{"compound": "La3Cr4AmO12", "space_group": "Pm", "system": "(021) surface", "method": "ML-r2SCAN+U", "occupied surface-state level above the bulk VBM [eV]": 0.18}
{"compound": "O6Pt2Sr3 (10-11) surface", "space_group": "R-3c", "method": "ML-r2SCAN+U", "occupied surface-state level above the bulk VBM [eV]": 0.32}
{"compound": "AgTaWO6", "space_group": "Ima2", "system": "(121) surface", "method": "ML-r2SCAN meta-GGA", "occupied surface-state level above the bulk VBM [eV]": 0.38}
{"compound": "Al2CaTe4 (100) surface", "space_group": "Cmcm", "method": "ML-r2SCAN meta-GGA", "occupied surface-state level above the bulk VBM [eV]": 0.18}